Surrogate-model predictions (not calculations).

We ran ML-r²SCAN on SnGaTcS4 (I-4) and found that its largest squared thickness coupling factor is 0.47 %. When NbV6Cl3O16 (#3) is calculated with ML-r2SCAN+rVV10 and r2SCAN, the largest squared thickness coupling factor is 4.96 %. When CuInGeSe4 (#82) is calculated with ML-r2SCAN+rVV10 and r2SCAN, the largest squared thickness coupling factor is 0.56 %. When Tl2MnSnS4 (#121) is calculated with ML-r2SCAN+rVV10 and PBEsol+U, the largest squared thickness coupling factor is 0.87 %.